Machine-learning estimates, not calculations

When a complex of the S-on-O substitution and interstitial Na at nearest-neighbour separation in ferroelectric orthorhombic HfO2 is calculated with ML-HSE06, the binding energy associated with S_O(+4) + Na_i(+1) → S_O–Na_i(+5) is -0.42 eV.
When a complex of antimony replacing an aluminum atom and a N_i interstitial in rhombohedral LaAlO3 is calculated with ML-HSE06, the complex binding energy for total charge +2 is 0.13 eV.
When substitutional Mo on the Ge sublattice next to the O vacancy in quartz-type GeO2 is calculated with ML-HSE06, the binding energy when E_F lies at the conduction band's bottom is 0.56 eV.
When Fe occupying one Ga site in the first coordination shell of the Co_i defect in α-GaN is calculated with estimated HSE06, the binding energy in the neutral charge state is 1.52 eV.
When a nearest-neighbor pair of a H atom at an interstitial site and a Ni_B substitution in h-BN is calculated with ML-predicted HSE06, the binding energy (positive if they attract) (between neutral defects) is 4.35 eV.
We ran ML-HSE06 on the F-on-Si substitution adjacent to the Cl interstitial in 4H-SiC (remark: shallow levels aren't counted) and found that its transition level above valence band (0/-1) is 2.43 eV.
When Ca on Zn's site next to interstitial Zn in wurtzite ZnO (P63mc) is calculated with ML-predicted HSE06, the binding energy (positive if they attract) (Fermi level at mid-gap) is 0.46 eV.
We ran ML-HSE06 on Hf at a Si site next to interstitial Be in β-Si3N4 and found that its binding energy of the -2 complex is 1.25 eV.
When the C_O-O_i pair in α-Al2O3 is calculated with ML-HSE06 (remark: shallow levels aren't counted), the ε(-1/-2) above the valence band maximum is 5.37 eV.
When the B_Ge-C_i complex in germanium is calculated with surrogate HSE06, the reaction energy gain for B_Ge(-1) + C_i(0) → B_Ge–C_i(-1) is 0.95 eV.
We ran ML-HSE06 on the 1NN complex of an extra Li atom between lattice sites with an extra C atom between lattice sites in silicon (remark: shallow levels aren't counted) and found that its transition level above valence band (0/-1) is 1.05 eV.
We ran surrogate HSE06 on a Ni atom occupying a Ga site paired with a F atom at an interstitial site in β-Ga2O3 (C2/m) (remark: shallow levels aren't counted) and found that its ε(-1/-2) referenced to the valence band edge is 2.01 eV.
When the nearest-neighbour configuration of the La-on-Zn substitution and one Mg atom in place of a host Zn atom in InGaZnO4 (P2/m) (an ordered alloy) is calculated with surrogate HSE06, the pair binding energy (La_Zn(+1) + Mg_Zn(0) → La_Zn–Mg_Zn(+1)) is 0.07 eV.
We ran ML-estimated HSE06 on a Ta_In substitution beside a Mg atom occupying an In site in bixbyite In2O3 (Ia-3) (remark: shallow levels aren't counted) and found that its thermodynamic charge transition level (+2/+1) from the valence band is 0.15 eV.
When a nearest-neighbor pair of substitutional Te on the O sublattice and P on the Zr site in m-ZrO2 is calculated with estimated HSE06, the stabilization energy of the pair in P_Zr(+1) + Te_O(+2) → P_Zr–Te_O(+3) is 1.55 eV.
We ran ML-estimated HSE06 on the nearest-neighbour pair of Zn on the Hf sublattice and a single Ta atom replacing Zr in Hf0.5Zr0.5O2 in hafnia's polar orthorhombic form, with Hf and Zr in alternate (001) planes (remark: shallow levels aren't counted) and found that its depth of the -2/-3 level below the CBM is 0.26 eV.
We ran surrogate HSE06 on a nearest-neighbor pair of a beryllium atom at an interstitial site and silicon on the oxygen site in tetragonal SrTiO3 and found that its binding energy (positive if they attract) (Si_O(+4) + Be_i(+2) → Si_O–Be_i(+6)) is -0.11 eV.
We ran ML-predicted HSE06 on the C interstitial in the first coordination shell of the B-on-In substitution in zinc-blende InP (remark: shallow levels aren't counted) and found that its energy of the 0/-1 transition above the valence band top is 1.33 eV.
We ran surrogate HSE06 on mobile interstitial Fe with charge +1 in YF3 (orthorhombic) and found that its rate-limiting migration barrier is 1.07 eV.
We ran ML-predicted r2SCAN on S in interstitial configuration [+2] in ZrSiO4 (I41/amd) (zircon-type) and found that its activation energy for migration is 1.32 eV.
We ran ML-HSE06 on substitutional Ti on the La site adjacent to an empty La lattice site in A-La2O3 (remark: shallow levels aren't counted) and found that its ε(+1/0) referenced to the valence band edge is 0.93 eV.
We ran ML-estimated HSE06 on a complex of P replacing a Ge atom and Sn substituting for Si in SiGe, ordered as zinc blende (the real alloy is random) and found that its defect-pair binding energy for P_Ge(+1) + Sn_Si(0) → P_Ge–Sn_Si(+1) is 0.19 eV.
We ran surrogate HSE06 on C on S's site next to interstitial Li in 2H-WS2 (P63/mmc) (remark: shallow levels aren't counted) and found that its 0/-1 transition level relative to the CBM (downward) is 1.04 eV.
We ran estimated HSE06 on an interstitial Na atom in the first coordination shell of the Cu interstitial in alpha-quartz SiO2 (P3221) (remark: shallow levels aren't counted) and found that its transition level above valence band (+3/+2) is 0.91 eV.
When vacancy-mediated Se_Ti (V_Ti partner) in Ti (hcp) is calculated with surrogate r2SCAN, the migration enthalpy is 0.96 eV.
When the nearest-neighbour configuration of Li at an interstitial site and the C-on-Sn substitution in rutile SnO2 is calculated with ML-estimated HSE06, the binding energy of the complex formed via C_Sn(0) + Li_i(+1) → C_Sn–Li_i(+1) is 0.88 eV.
We ran ML-estimated HSE06 on Be on Y's site next to Se on O's site in bixbyite Y2O3 and found that its pair binding energy (Be_Y(+2) + Se_O(+2) → Be_Y–Se_O(+4)) is 2.73 eV.
When migration of interstitial Cr in MgO (Fm-3m) (rock-salt, charge +2) is calculated with surrogate r2SCAN, the hopping barrier for long-range diffusion is 0.68 eV.
We ran ML-estimated r2SCAN on S_Ni + V_Ni complex in NiSi2 (Fm-3m) (fluorite-type) and found that its migration energy is 2.65 eV.
We ran ML-predicted HSE06 on the Hf interstitial with charge +2 in AlN (wurtzite) and found that its migration barrier is 2.01 eV.
We ran ML-r2SCAN on the +1 state of interstitial Co atoms in SnO (P4/nmm) (tetragonal) and found that its migration energy is 0.68 eV.
When one Nb atom in place of a host Zn atom adjacent to the Na_i defect in cubic ZnTe is calculated with ML-HSE06, the energy lowering upon pairing, Nb_Zn(+1) + Na_i(+1) → Nb_Zn–Na_i(+2) is -0.17 eV.